TlW on amorphous SiO2
functional: ML-r2SCAN
remark: a learned potential made the glass; this method failed a lab check
effective work function (EWF): 3.84 eV